Within ML-r2SCAN and r2SCAN+rVV10, triclinic In2 P5 Sb1 Sr2 (P-1) is found to have a static dielectric constant κ of 18.5. trigonal O8 Sn1 Ti3 (P-3m1) was studied in ML-HSE06, where its static dielectric constant κ equals 77. cubic Bi1 Li1 Te2 (Fd-3m) was studied in ML-r²SCAN, where its static dielectric constant κ equals 97. Within ML-r2SCAN and r2SCAN+rVV10, cubic Os1 Sb1 Ta1 (F-43m) is found to have a static dielectric constant κ of 26.9. Within ML-r²SCAN, monoclinic Be1 Mg1 S2 (Cm) is found to have a static dielectric constant κ of 7.1. Rb6LiCuPCl4O5 (Pnma) was studied in ML-r2SCAN+U, with HSE06's ε∞, where its static dielectric constant κ equals 6.52. Within ML-r2SCAN and r2SCAN+rVV10, orthorhombic Au1 Li1 Se1 (Cmcm) is found to have a static dielectric constant κ of 10.5. rhombohedral Ba2 Bi1 In3 O8 (R3m) was studied in ML-r²SCAN, where its static dielectric constant κ equals 14.3. Within ML-r²SCAN, tetragonal Ba2 O6 Th1 Ti1 (P4/mmm) is found to have a static dielectric constant κ of 94. monoclinic As3 Nb1 O8 (Pc) was studied in ML-r²SCAN, where its static dielectric constant κ equals 15.4. SrGa2SiSe6 (P1) was studied in ML-r2SCAN and r2SCAN+rVV10, where its static dielectric constant κ equals 13.7. tetragonal Al4 O8 Si1 (P-4m2) was studied in ML-r²SCAN, where its static dielectric constant κ equals 7.6.